1. melt-quenched amorphous SiSe<sub>4</sub>: ML-DFT (r2SCAN) (remark: a learned potential made the glass) static dielectric constant 6.5
2. melt-quenched amorphous Si-Na-O (cation ratio Si:Na = 91:9): ML-DFT (r2SCAN) (remark: a learned potential made the glass) static dielectric constant 4.3
3. amorphous In69Ge18Ga13 oxide: ML-DFT (r2SCAN) (remark: a learned potential made the glass) static dielectric constant 14
4. melt-quenched amorphous titanium germanium phosphorus boron oxide (Ti<sub>0.42</sub>Ge<sub>0.32</sub>P<sub>0.16</sub>B<sub>0.1</sub>O<sub>2.03</sub>): ML-DFT (r2SCAN) (remark: a learned potential made the glass) static dielectric constant 10
5. amorphous Al67Cu23Si10 oxide: ML-DFT (r2SCAN) (remark: a learned potential made the glass) static dielectric constant 9
6. melt-quenched amorphous Se-Mg-Si (27 at.% Mg and 19 at.% Si, balance Se): ML-DFT (r2SCAN) (remark: a learned potential made the glass) static dielectric constant 9
7. amorphous Si91Ga9 oxynitride with 7% N: ML-DFT (r2SCAN) (remark: a learned potential made the glass) static dielectric constant 4.4
8. amorphous C72B28 at 3.013 g/cm³: ML-DFT (r2SCAN) (remark: a learned potential made the glass) static dielectric constant 15
9. melt-quenched amorphous tin sodium silicon oxide (Sn<sub>0.73</sub>Na<sub>0.19</sub>Si<sub>0.08</sub>O<sub>1.715</sub>): ML-DFT (r2SCAN) (remark: a learned potential made the glass) static dielectric constant 13
10. amorphous Y44B35Si21 oxide: ML-DFT (r2SCAN) (remark: a learned potential made the glass) static dielectric constant 10
11. melt-quenched amorphous tin aluminum oxide (Sn<sub>0.66</sub>Al<sub>0.34</sub>O<sub>1.83</sub>): ML-DFT (r2SCAN) (remark: a learned potential made the glass) static dielectric constant 13
12. amorphous Si48C44Zn8 oxide: ML-DFT (r2SCAN) (remark: a learned potential made the glass) static dielectric constant 4.3